compound, symmetry, theory, result
Co1 Mo8 Nb6 Ti7, R-3m, ML-DFT (r2SCAN), mean linear thermal expansion at 300 K 6.7 ppm/K
Ti3In, P63/mmc, ML-DFT (r2SCAN), resistivity at 300 K 70 μΩ cm